Rough figures, taken from calculations and perturbed at random

crystal & symmetry & case & method & remark & result \\
\hline
ZnS & - & Be in interstitial configuration, q = +2, zinc-blende & approximate r2SCAN & - & migration barrier (in all three dimensions) 1.15 eV \\
bixbyite Y$_{2}$O$_{3}$ & - & vanadium interstitial migration, doubly positive, unpaired electrons: 3 & approximate r²SCAN & - & migration barrier (in all three dimensions) 2.35 eV \\
α-quartz SiO2 & - & diffusing K interstitials, q = +1 & approximate HSE06 & - & migration enthalpy (along [0 0 1]) 0.57 eV \\
ZnTe & F-43m & mobile interstitial Be in the +2 charge state, zinc-blende & approximate r2SCAN & - & migration barrier (in all three dimensions) 1.04 eV \\
ZrO2 & P21/c & Sn migration by the vacancy mechanism, monoclinic, on Zr's site, paired with a vacancy of Zr, charge -4 & approximate HSE06 & - & long-range migration barrier (along [0 0 1]) 2.79 eV \\
La2O3 & P-3m1 & migration of interstitial P, hexagonal, charge -1 & approximate HSE06 & - & kinetic barrier to long-range diffusion (within the (0 0 1) plane) 1.28 eV \\
C & Fd-3m & La_int, q = +3, diamond-cubic & approximate r2SCAN & In r2SCAN, with 2 unpaired electrons, a form that isn't compact lies up to 1.6 eV below the one that the barrier counts from & diffusion barrier (in all three dimensions) 2.74 eV \\
ZnO & P63mc & Be on interstitial sites in the +2 charge state, wurtzite & approximate HSE06 & - & migration barrier (within the (0 0 1) plane) 1.12 eV \\
bixbyite Sc2O3 & - & substitutional Cl on the O sublattice diffusing with a O vacancy in the +3 charge state & approximate HSE06 & - & long-range migration barrier (in all three dimensions) 2.51 eV \\
β-Ga2O3 & - & vacancy-mediated N_O (V_O partner) [-1] & approximate r2SCAN & - & migration enthalpy (along [0 1 0]) 3.9 eV \\
AlAs & F-43m & interstitial Si diffusion, zinc-blende, charge +2 & approximate r2SCAN & At the highest saddle the closed shell isn't the lowest electronic state & activation energy for migration (in all three dimensions) 1.02 eV \\
ZrN & - & substitutional Mo on the Zr sublattice diffusing with a Zr vacancy, rock-salt & approximate r2SCAN & The lowest form has the vacancy as far from the guest as the definition allows, so they may repel, and be kept together only by the definition & rate-limiting migration barrier (in all three dimensions) 3.81 eV \\
GaAs & F-43m & S migration by the vacancy mechanism, zinc-blende, on As's site, paired with a vacancy of As, charge -2 & approximate r2SCAN & - & activation energy for migration (in all three dimensions) 3.26 eV \\